Estimates, from a fitted model

ML-estimated Youngs modulus [GPa]
Mn3SiC 259
LaCr4Al8 167
Fe2.6Ge1.4N0.95 180
Ni2PtSi2 195
Ti0.5W0.5C 519
Zr0.05Nb0.95Ge0.98 248
ReAlV 306
Fe2.72Ge1.28N0.86 180
Ti0.5Ta0.5C 524
Fm-3m Ce0.4Lu0.6 46.3
Ti3Al0.25In0.75C2 276
Gd2Sn2S7 82
GeIr2S 180
Zr0.02Hf0.98 142
Ti0.89Al0.11 136
Mo3C2 412